Wherever a method is named below, the value is a machine-learned estimate of what it would give, not a calculation or measurement. Some random noise has been added.

Note on Br on O's site next to C on O's site in β-Ga2O3 (C2/m): pair binding energy (neutral defects, > 0 is attractive) with surrogate HSE06 is 1.61 eV.
For the relaxed work of separation (impurity left on the energetically preferred surface) for the Mo(110)/V-terminated V$_3$Si(001) (A15 structure) junction incorporating 5.7e14 atoms/cm² of C (remark: not checked against measurements), the surrogate r²SCAN value is 3.94 J m-2.
The pair stabilization energy (energy saved by combining two neutral defects into a neutral complex) obtained with surrogate HSE06 for the Au-on-Mo substitution next to the Zr adatom in MoS$_2$ monolayer is 5.1 eV.
For a system consisting of Mg on Ga's site next to interstitial Mo in zinc-blende GaAs (F-43m), the surrogate HSE06 E$_{b}$ (positive if bound) for neutral pair from neutral constituents is about 1.67 eV.
The interfacial dopant segregation energy that surrogate r²SCAN assigns to the Ta interstitial at the plane of contact between TiOs and Si(111) (remark: an idealized interface) is -3.3 eV.
Using surrogate HSE06, we find that the neutral-interstitial binding energy for Cl at an interstitial site held at a dopant-vacancy complex of composition Mg3V in α-Ge is 4.3 eV.
The incremental binding energy (separate cluster and interstitial minus the combined complex, all neutral) for C at an interstitial site attached to a monovacancy with two S substituted in its first shell in Si, according to surrogate HSE06, is about 1.8 eV.
